Q: What does ML-r2SCAN+rVV10 and r2SCAN give for ZnGaAlS4 in I-4?
A: The (e31,f²/ε)_max is 0.4 GPa.

Q: What does ML-r2SCAN give for ordered Hf0.875Zr0.125S2 in P1?
A: The (e31,f²/ε)_max is 0.2 GPa.

Q: What does ML-r2SCAN+rVV10 and r2SCAN give for ordered Ca2Zn0.75Cd0.25SbAs in Cmc21?
A: The (e31,f²/ε)_max is 0.7 GPa.

Q: What does ML-r2SCAN give for KGeOPa in Pca21?
A: The (e31,f²/ε)_max is 0.7 GPa.

Q: What does ML-r2SCAN give for CuHgAlS3 in Cm?
A: The (e31,f²/ε)_max is 2.2 GPa.

Q: What does ML-r2SCAN+U and HSE06 give for MnFeSnF6 in C2?
A: The (e31,f²/ε)_max is 3.1 GPa.

Task: estimate the ML-r2SCAN+rVV10 and r2SCAN result for Ag2BeSiS4 in I-4.
Answer: (e31,f²/ε)_max 2.2 GPa

Task: estimate the ML-r2SCAN result for SrLi2SiS4 in I222.
Answer: (e31,f²/ε)_max 0.8 GPa

Q: What does ML-r2SCAN give for Li2Ga2GeS6 in Fdd2?
A: The (e31,f²/ε)_max is 1.3 GPa.

Q: What does ML-r2SCAN+U and HSE06 give for SrMoS7 in P1?
A: The (e31,f²/ε)_max is 2.0 GPa.

Task: estimate the ML-r2SCAN result for SrAg2SiS4 in I222.
Answer: (e31,f²/ε)_max 0.2 GPa

Task: estimate the ML-r2SCAN result for ordered Mg0.8Cd0.2Te in P3m1.
Answer: (e31,f²/ε)_max 0.8 GPa

Task: estimate the ML-r2SCAN result for Fr3Y3(BTe3)4 in P63mc.
Answer: (e31,f²/ε)_max 0.1 GPa

Q: What does ML-r2SCAN give for Li10Bi14O25Cl2 in F23?
A: The (e31,f²/ε)_max is 1.0 GPa.

Q: What does ML-r2SCAN+rVV10 and r2SCAN give for HgCd4Te5 in R3m?
A: The (e31,f²/ε)_max is 0.2 GPa.

Q: What does ML-r2SCAN+U and HSE06 give for ZnMnSF5 in P1?
A: The (e31,f²/ε)_max is 2.2 GPa.